Estimates from a network trained on simulations for materials that may not exist

1. CaFeCoSi2 (I-4m2): ML-DFT-r2SCAN ρλ product along the least favorable axis 23 ×10⁻¹⁶ Ω m²
2. CsGeNiTe3 (P21/m): ML-r2SCAN+rVV10 ρλ product along the least favorable axis 369 ×10⁻¹⁶ Ω m²
3. intermetallic Ag3Zn2 (Immm): ML-r2SCAN+rVV10 ρλ product along the least favorable axis 10 ×10⁻¹⁶ Ω m²
4. intermetallic Mo2Zn9Nb3 (P-3m1): ML-DFT-r2SCAN ρλ product along the least favorable axis 29 ×10⁻¹⁶ Ω m²
5. intermetallic HfTiAuAl (P4mm): ML-DFT-r2SCAN ρλ product along the least favorable axis 18 ×10⁻¹⁶ Ω m²
6. intermetallic Zn2Ni8Ag7Pd7 (P3m1): ML-DFT-r2SCAN ρλ product along the least favorable axis 19 ×10⁻¹⁶ Ω m²
7. TiZr4Mn5 (P4/mmm): ML-DFT-r2SCAN ρλ product along the least favorable axis 21 ×10⁻¹⁶ Ω m²
8. intermetallic La2MgPd3Ga4 (P42/m): ML-DFT-r2SCAN ρλ product along the least favorable axis 29 ×10⁻¹⁶ Ω m²